Machine-learning estimates for known or invented materials (not calculations):

formula  method  remark  electron barrier from the first layer into the second [eV]
LaScO3/KTaO3 on SrTiO3(001)  an ML model of a dielectric-dependent hybrid + spin-orbit coupling  this method failed a lab check  -2.68
SrTiₓGe₁₋ₓO₃ (x = 0.75)–BaₓSr₁₋ₓHfO₃ (x = 0.5) heterointerface, coherently strained to (001)-oriented Ca₀.₅Pb₀.₅Hf₀.₂₅Sn₀.₇₅O₃  an ML model of a dielectric-dependent hybrid + spin-orbit coupling  this method failed a lab check  1.83
β-Al₁.₂₅In₀.₅Ga₀.₂₅O₃–β-(AlₓGa₁₋ₓ)₂O₃ (x = 0.375) heterointerface, coherently strained to (010)-oriented β-AlIn₀.₂₅Ga₀.₇₅O₃  an ML model of a dielectric-dependent hybrid + spin-orbit coupling  this method failed a lab check  0.42
PbTiO3/Sr0.5Pb0.5Hf0.75Sn0.25O3 on YInO3(001)  an ML model of a dielectric-dependent hybrid + spin-orbit coupling  this method failed a lab check  1.55
BiAlxSc1−xO3 (x = 0.25)/NaxAg1−xSbO3 (x = 0.5) heterojunction, (001) orientation, at the in-plane lattice constant of Ba0.5Pb0.5Hf0.25Ti0.75O3  an ML model of a dielectric-dependent hybrid + spin-orbit coupling  this method failed a lab check  -2.21
La₀.₅Bi₀.₅Al₀.₂₅Sc₀.₇₅O₃–BaZrₓSn₁₋ₓO₃ (x = 0.5) heterointerface, coherently strained to (001)-oriented Ba₀.₅Pb₀.₅TiO₃  an ML model of a dielectric-dependent hybrid + spin-orbit coupling  this method failed a lab check  1.70
SrHfₓSn₁₋ₓO₃ (x = 0.5)–SrZrₓSn₁₋ₓO₃ (x = 0.25) heterointerface, coherently strained to (001)-oriented SrSnO₃  an ML model of a dielectric-dependent hybrid + spin-orbit coupling  this method failed a lab check  -1.38
SrHfₓTi₁₋ₓO₃ (x = 0.5)–BaₓPb₁₋ₓSnO₃ (x = 0.5) heterointerface, coherently strained to (001)-oriented Sr₀.₅Pb₀.₅TiO₃  an ML model of a dielectric-dependent hybrid + spin-orbit coupling  this method failed a lab check  -1.26